{"formula": "C24H46Cl2Po2Pd", "sg": "P-1", "xc": "ML-r²SCAN+rVV10", "me* [m₀]": 7.5}
{"formula": "C4H7LiO6", "sg": "P-3c1, No. 165", "xc": "ML-r²SCAN+rVV10", "me* [m₀]": 5.3}
{"formula": "InAs0.625P0.375/In0.8125Al0.1875P on In0.125Ga0.875As(001)", "xc": "ML-HSE06 with spin–orbit coupling", "remark": "this method failed a lab check", "conduction band lineup (In0.8125Al0.1875P measured from InAs0.625P0.375) [eV]": 0.56}
{"formula": "SnNb2WO8", "sg": "C2/m", "xc": "ML-optB86b-vdW", "formation energy per atom [eV/atom]": -2.30}
{"formula": "Cu1 Rh1 Ta2", "sg": "P-42m, No. 111", "xc": "ML-r2SCAN", "unscreened plasma frequency [eV]": 4.74}
{"formula": "Mg1 O4 Sc2(311)", "sg": "Fd-3m, No. 227", "xc": "an ML model of the study of adsorption in HSE06 (starting from r²SCAN's structures)", "adsorption energy E_ads of OH calculated with the HSE06 hybrid functional [eV]": 0.16}
{"formula": "RaSiSe3", "sg": "Pnma", "xc": "ML-r2SCAN", "me* [m₀]": 0.99}
{"formula": "amorphous Si48Al48Ta4 oxide", "xc": "ML-r²SCAN with HSE06's shift", "remark": "a learned potential made the glass; this method failed a lab check", "estimated Tauc optical gap [eV]": 5.99}